Estimated by a model fitted to DFT

Crystal & Symmetry & Case & Method & Remark & Result \\
\hline
diamond cubic Si & Fd-3m & Pt on Si's site next to interstitial vanadium (V, which isn't a vacancy) & ML-HSE06 & shallow levels aren't counted & transition level above valence band (+2/+1) 0.04 eV \\
monoclinic Ga2O3 & - & Se_O–Sb_Ga complex & ML-predicted HSE06 & - & binding energy (positive if they attract) (Fermi level at mid-gap) 0 eV \\
zinc-blende GaP & #216 & Zn_Ga–Re_Ga complex & ML-estimated HSE06 & - & binding energy (positive if they attract) (Re_Ga(+2) + Zn_Ga(-1) → Re_Ga–Zn_Ga(+1)) 0.68 eV \\
BAs & F-43m & Re migration by the vacancy mechanism, zinc-blende, on B's site, paired with a vacancy of B, charge 0 & ML-estimated HSE06 & - & migration barrier 3.81 eV \\
Ga1 In1 O4 Zn1 & #10 & V_In–Be_Ga complex, an ordered alloy & ML-estimated HSE06 & shallow levels aren't counted & transition level above valence band (-3/-4) 2.09 eV \\
4H-SiC & - & N_i–F_i complex & surrogate HSE06 & - & binding energy (positive if they attract) (F_i(-1) + N_i(+1) → F_i–N_i(0)) 1.81 eV \\
monoclinic HfO2 & P21/c & interstitial Cu next to interstitial Mn & ML-predicted HSE06 & shallow levels aren't counted & transition level below conduction band (+2/+1) 2.47 eV \\
hexagonal GaN & - & Co_i–O_N complex & ML-HSE06 & shallow levels aren't counted & transition level above valence band (+3/+2) 0.66 eV \\
ordered Hf0.5Zr0.5O2 & #7 & W_Zr–Fe_Hf complex, an ordered alloy & estimated HSE06 & shallow levels aren't counted & transition level above valence band (-3/-4) 5.24 eV \\
α-quartz SiO2 & #154 & S_O–Ca_Si complex & ML-estimated HSE06 & - & binding energy (positive if they attract) (Ca_Si(+1) + S_O(+1) → Ca_Si–S_O(+2)) 5.43 eV \\
theta-Al2O3 & #12 & Si_O–Mg_Al complex & ML-HSE06 & - & binding energy (positive if they attract) (Mg_Al(-1) + Si_O(-2) → Mg_Al–Si_O(-3)) -0.98 eV \\
wurtzite BeO & P63mc & K on Be's site next to Si on Be's site & ML-HSE06 & - & binding energy (positive if they attract) (K_Be(+1) + Si_Be(+2) → K_Be–Si_Be(+3)) -0.64 eV \\
cubic BN & - & Mg_B–Ge_B complex & surrogate HSE06 & shallow levels aren't counted & transition level below conduction band (+1/0) 5.51 eV \\
molybdenite (MoS2) & #194 & Ga_Mo–Be_Mo complex & ML-predicted HSE06 & - & binding energy (positive if they attract) (Fermi level at the conduction band's bottom) -1.75 eV \\
cubic diamond (C) & - & F_i–O_C complex & ML-predicted HSE06 & - & binding energy (positive if they attract) (O_C(-1) + F_i(-1) → O_C–F_i(-2)) 1.05 eV \\
rhombohedral LaAlO3 & R-3c & S on O's site next to Sc on La's site & surrogate HSE06 & - & binding energy (positive if they attract) (S_O(+2) + Sc_La(0) → S_O–Sc_La(+2)) 0.69 eV \\
zinc-blende InP & - & Bi_i migration, +1 charge state & ML-estimated r2SCAN & - & migration barrier 0.98 eV \\
monoclinic ZrO2 & - & Ti_Zr–Se_O complex & surrogate HSE06 & shallow levels aren't counted & transition level above valence band (+2/0) 1.76 eV \\
CuAu-I ordered In0.5Ga0.5As & #115 & W_Ga–S_As complex, an ordered alloy & ML-HSE06 & - & binding energy (positive if they attract) (between neutral defects) 0.07 eV \\
2H-WSe2 & - & Fe_i–Al_W complex & ML-HSE06 & - & binding energy (positive if they attract) (Al_W(-2) + Fe_i(+1) → Al_W–Fe_i(-1)) 2.01 eV \\
zinc-blende GaAs & F-43m & S on As's site next to Ta on Ga's site & estimated HSE06 & shallow levels aren't counted & transition level below conduction band (+1/0) 0 eV \\
zinc-blende GaSb & - & C_i migration, +2 charge state & surrogate r2SCAN & - & migration barrier 0.76 eV \\
bixbyite In2O3 & - & Ni_i migration, +1 charge state & ML-HSE06 & - & migration barrier 0.72 eV \\
rock-salt TiN & - & diffusion of the Sb_Ti-V_Ti complex & ML-r2SCAN & - & migration barrier 3.88 eV \\